Estimates for ideal, clean interfaces

Crystal; Method; Remark; Result
Fm-3m SrS(100) on Fm-3m Tl2PtCl6(100); estimated r2SCAN+rVV10; -; work of separation (WoS) 0.3 J m⁻²
I4/mmm Sr2ZnN2(001)/F-43m CdSe(100); estimated r2SCAN+rVV10; -; work of separation (WoS) 0.9 J m⁻²
Pm-3m PdCu3(110)/Pca21 ZrO2(100); estimated r2SCAN+rVV10; this method failed a lab check: work of separation; work of separation (WoS) 1.3 J m⁻²
P42/n Nb3Si(100)/Pnma GdScO3(110); estimated r2SCAN+rVV10; this method failed a lab check: work of separation; work of separation (WoS) 2.4 J m⁻²
Fd-3m TiW(100) [bcc (100)] on P63/mmc Tm(0001); estimated r2SCAN+rVV10; -; work of separation (WoS) 3.2 J m⁻²
Ama2 Sr2SnS4(100) on I-42d CuAlS2(110); estimated r2SCAN+rVV10; -; work of separation (WoS) 0.8 J m⁻²
Pbcn V2C(110)/Im-3m Fe(110); estimated r2SCAN+rVV10; -; work of separation (WoS) 4.7 J m⁻²
Fm-3m Cu(100) on I4/m Nb5Te4(100); estimated r2SCAN+rVV10; -; work of separation (WoS) 0.9 J m⁻²
I4/mcm TiSb2(101) on Ibam SiS2(010); estimated r2SCAN+rVV10; this method failed a lab check: work of separation; work of separation (WoS) 0.3 J m⁻²
Fm-3m Co2MnGe(100)/P63/mmc MnAs(10-10); estimated r2SCAN+rVV10; -; work of separation (WoS) 2.8 J m⁻²
Fm-3m Na2Te(111)/F-43m BN(111)B; estimated r2SCAN+rVV10; -; work of separation (WoS) 1.3 J m⁻²
Pnma SrRuO3(010)/Im-3m Ir3Ge7(100); estimated r2SCAN+rVV10; -; work of separation (WoS) 1.7 J m⁻²
P41212 Ti5Si4(100)/Pnma SrGd2O4(100); estimated r2SCAN+rVV10; this method failed a lab check: work of separation; work of separation (WoS) 2 J m⁻²
C2/m As2Te3(100)/R-3m LaCuO2(11-20); estimated r2SCAN+rVV10; -; work of separation (WoS) 0.3 J m⁻²
P42/mnm ZnSb2O6(100)/Fm-3m CaS(100); estimated r2SCAN+rVV10; -; work of separation (WoS) 0.7 J m⁻²
Fm-3m LaS(100)/Pm-3m YB6(111); estimated r2SCAN+rVV10; -; work of separation (WoS) 1.1 J m⁻²
I-4 Ti3Ge(101)/Pm-3m YB6(111); estimated r2SCAN+rVV10; -; work of separation (WoS) 3 J m⁻²
B-terminated aluminium diboride-structured YB2(0001)–Zn(0001) interface; estimated r2SCAN+rVV10; this method has passed no lab check, and failed one on pairs that react; interfacial cleavage energy 2.7 J m⁻²
Ti(0001) on Mo-ended Mo2B(001) (CuAl2 structure); estimated r2SCAN+rVV10; this method has passed no lab check, and failed one on pairs that react; interfacial cleavage energy 5.2 J m⁻²
Fm-3m Pb(100)/P-3m1 La2O2S(01-11); estimated r2SCAN+rVV10; this method failed a lab check: work of separation; work of separation (WoS) 0.5 J m⁻²
Fd-3m MgAl2O4(100)/F-43m ZnSe(100); estimated r2SCAN+rVV10; -; work of separation (WoS) 1.8 J m⁻²
Fd-3m HfMo2(100)/Fd-3m LuIr2(100); estimated r2SCAN+rVV10; -; work of separation (WoS) 6.4 J m⁻²
Pmn21 WTe2(001)/P213 CoSi(111); estimated r2SCAN+rVV10; -; work of separation (WoS) 1.8 J m⁻²
Sr(111) on NbC(001) (rock salt structure); estimated r2SCAN+rVV10; this method has passed no lab check, and failed one on pairs that react; interfacial cleavage energy 1.4 J m⁻²